Values estimated by a neural network for real and hypothetical materials.

[ML-r2SCAN+rVV10] C2H8Cl2CdN4O2 [Iba2, no. 45]: CBM effective mass = 0.63 m_e
[ML-DFT (r2SCAN)] glassy Mg0.36Si0.32Ta0.32O1.18N0.41 (remark: a learned potential made the glass): per-atom formation energy = -2.40 eV/atom
[ML-DFT (r2SCAN)] crystalline Zr3ScC4 on amorphous HfO2 (remark: a learned potential made the glass): unrelaxed work of adhesion = 3.59 J m⁻²
[ML-r2SCAN+rVV10] VBr5 [P-1]: shear modulus μ = 6.9 GPa
[an ML model of a dielectric-dependent hybrid + SOC] junction between β-(Al0.375Ga0.625)2O3 and β-Lu2O3, coherently strained to (−201)-oriented β-Ga2O3 (remark: this method failed a lab check): conduction band offset (β-Lu2O3 relative to β-Al0.75Ga1.25O3) = 1.20 eV
[ML-DFT (r2SCAN)] glassy Si31Te43Se26 (at.%) (remark: a learned potential made the glass): static relative permittivity εr = 8.6
[ML-r2SCAN+rVV10] Mg3As14 [P21/c, no. 14]: mh = 0.88 m_e
[ML-DFT (r2SCAN)] Ru6Al5P [Immm, no. 71]: B0 = 232 GPa
[ML-DFT (r2SCAN)] ScWN3 [R-3, no. 148], (11-20)-oriented surface: E_surf = 1.48 J m⁻²
[ML-DFT (r2SCAN)] CuAl2O4 [I-42d, no. 122], Cu–Al exchange defect, charge: 0: site-exchange energy for two neighboring atoms = 1.33 eV
[ML-hybrid DFT (HSE06)] NaAlSn3O8 [P63mc, no. 186]: estimated energy gap = 3.92 eV
[ML-DFT (r2SCAN)] W3Sr on amorphous ZrO2 (remark: a learned potential made the glass): unrelaxed work of adhesion = 2.54 J m⁻²
[ML-DFT (r2SCAN)] Zr2ScP2 [P4/mbm, no. 127]: B0 = 134 GPa
[ML-HSE06 with spin-orbit coupling] NaCd2GaTe4 [I-4]: estimated energy gap = 1.54 eV
[ML-r2SCAN+rVV10] H15C16N3O6F2 [P4/nmm], (001) surface: ionization energy = 5.57 eV
[ML-r2SCAN+rVV10] Nd3S2Cl5 [P21/c, no. 14]: CBM effective mass = 2.9 m_e
[ML-DFT (r2SCAN)] Ca3Sc2Te6 [R-3m, no. 166], (0001)-oriented surface: ionization energy = 5.90 eV
[ML-HSE06+D3] ordered CdTe0.75Se0.25 [Pmm2, no. 25]: estimated energy gap = 1.37 eV
[ML-QSGW] Cu4Ge4As4SeS3 [I212121]: estimated energy gap = 0.79 eV
[ML-DFT (PBEsol)] RhZn7 [Fm-3m, no. 225]: intrinsic resistivity at 300 K = 10.6 μΩ cm
[ML-hybrid DFT (HSE06)] K2MoI4O14 [C2/c], Mo on K's site (remark: further charges may be stable): donor level (0/+1) above Ev = 3.02 eV
[ML-r2SCAN+rVV10] film of AgInS2(110) (I-42d) on Nd2In4S9(101) (P21/m), lattice match 2 (remark: this method failed a lab check): work of separation W_sep = 0.72 J m⁻²
[ML-DFT (r2SCAN)] NaNi17CuIn36Sn5 [P1]: ΔEf = -0.14 eV/atom
[ML-DFT (r2SCAN)] CsAl2Br6F [Pa-3, no. 205]: electronic contribution to the dielectric constant from r2SCAN = 2.60
[ML-DFT (r2SCAN)] Mg2ZnSe2S [Cmc21, no. 36]: static dielectric constant = 7.4
[ML-DFT (r2SCAN)] NiPd3S [R-3c, no. 167], (01-12)-oriented surface: vacuum work function = 5.02 eV
[ML-r2SCAN+rVV10 with HSE06 band edges] Pm-3m ZrRh3(110) on Fm-3m CaS(100), fit 2 (remark: this method failed a lab check): n-SBH = 0.91 eV
[ML-DFT (r2SCAN)] Ti2HgC [P-3m1]: shear modulus μ = 68 GPa
[ML-r2SCAN+rVV10] ordered BeTe0.5Se0.5 [Pmn21, no. 31]: ΔEf = -0.66 eV/atom
[ML-hybrid DFT (HSE06)] PbH2 [C2/m, no. 12], (100)-oriented surface, from the bulk band edges: ionization energy = 5.29 eV
[an ML model of a dielectric-dependent hybrid + SOC] junction between β-Ga2O3 and β-Al0.25Lu0.25Ga1.5O3, coherently strained to (010)-oriented β-AlIn0.25Ga0.75O3 (remark: this method failed a lab check): conduction band offset (β-Al0.25Lu0.25Ga1.5O3 relative to β-Ga2O3) = 0.44 eV
[ML-r2SCAN+rVV10] RhCl(ClH) (2L) (remark: this method failed a lab check): ideal work of separation = 0.269 J m⁻²